# A fitted model's guesses (not calculations)

ML-DFT (r2SCAN) run on Ir4Pt5Zn (space group P4/mmm) finished: Fermi-surface rms average of v_F = 4.43 ×10⁵ m/s
ML-DFT (r2SCAN) run on HoSc (space group Pm-3m) finished: Fermi-surface rms average of v_F = 3.16 ×10⁵ m/s
ML-DFT (r2SCAN) run on Ti4MnCu3Cd2 (space group P4mm) finished: Fermi-surface rms average of v_F = 3.36 ×10⁵ m/s
ML-DFT (r2SCAN) run on TiCuB (space group Cmcm) finished: Fermi-surface rms average of v_F = 4.30 ×10⁵ m/s
ML-DFT (r2SCAN) run on TaV5N3 (space group C2/m) finished: Fermi-surface rms average of v_F = 3.18 ×10⁵ m/s
ML-DFT (r2SCAN) run on MnLi4IrSi2 (space group P-4m2) finished: Fermi-surface rms average of v_F = 4.90 ×10⁵ m/s
ML-DFT (r2SCAN) run on Cr2RhNi (space group Pmm2) finished: Fermi-surface rms average of v_F = 2.55 ×10⁵ m/s
ML-DFT (r2SCAN) run on Mg6ZnTh (space group P4/mmm) finished: Fermi-surface rms average of v_F = 6.22 ×10⁵ m/s